- SrAlAs [Pnma, no. 62]: ML-r2SCAN+rVV10 (remark: without LO-TO splitting) ω<sub>max</sub>(Γ) 345 cm⁻¹
- barium oxide [P4<sub>2</sub>/mmc, no. 131]: ML-r²SCAN (remark: without LO-TO splitting) ω<sub>max</sub>(Γ) 226 cm⁻¹
- LaIn<sub>2</sub>Al<sub>2</sub> [I4/mmm, no. 139]: ML-r²SCAN (remark: without LO-TO splitting) ω<sub>max</sub>(Γ) 277 cm⁻¹
- BaSrIr<sub>2</sub>Ru<sub>2</sub>O<sub>12</sub> [P-31m, no. 162]: ML-PBEsol+U (remark: without LO-TO splitting) ω<sub>max</sub>(Γ) 707 cm⁻¹
- Tl<sub>6</sub>Si<sub>2</sub>O<sub>7</sub> [P-3, no. 147]: ML-r²SCAN (remark: without LO-TO splitting) ω<sub>max</sub>(Γ) 969 cm⁻¹
- AlIn<sub>2</sub>Fe<sub>3</sub>Cu<sub>3</sub>S<sub>12</sub> [I4mm, no. 107]: ML-r²SCAN (remark: without LO-TO splitting) ω<sub>max</sub>(Γ) 449 cm⁻¹
- Bi<sub>2</sub>CoMnO<sub>6</sub> [C2/c, no. 15]: ML-r2SCAN+U (remark: without LO-TO splitting) ω<sub>max</sub>(Γ) 634 cm⁻¹
- cadmium zirconate [Amm2, no. 38]: ML-r2SCANh (remark: without LO-TO splitting) ω<sub>max</sub>(Γ) 699 cm⁻¹